Surrogate-model predictions

Within ML-r2SCAN+rVV10, P21/m NbSe3(001) on R-3m PdCoO2(01-15) is found to have an ideal work of separation (W_sep) of 1.5 J/m2.
Within ML-r2SCAN+rVV10, BN(0001) [P63/mmc] on a RuTe2(111) [Pa-3] substrate is found to have an ideal work of separation (W_sep) of 0.3 J/m2.
Within ML-r2SCAN+rVV10, Nb(110) [Im-3m] on a ScB12(111) [Fm-3m] substrate is found to have an ideal work of separation (W_sep) of 7 J/m2.
Fd-3m ScNi2(111) on F-43m InAs(111)A was studied in ML-r2SCAN+rVV10 (remark: this method failed a lab check: work of separation), where its ideal work of separation (W_sep) equals 2.4 J/m2.
Within ML-r2SCAN+rVV10, LaCd(110) [Pm-3m] on a Li2S(110) [Fm-3m] substrate (remark: this method failed a lab check: work of separation) is found to have an ideal work of separation (W_sep) of 1.1 J/m2.
La(0001) [P63/mmc] on a NiSi(001) [Pnma] substrate was studied in ML-r2SCAN+rVV10, where its ideal work of separation (W_sep) equals 3 J/m2.
Zr5Si3(10-10) [P63/mcm] on a Co2MnGe(110) [Fm-3m] substrate was studied in ML-r2SCAN+rVV10, where its ideal work of separation (W_sep) equals 3.9 J/m2.
Within ML-r2SCAN+rVV10, P43212 Cu2S(102) on I4/mmm Ba2ZnN2(101) is found to have an ideal work of separation (W_sep) of 0.8 J/m2.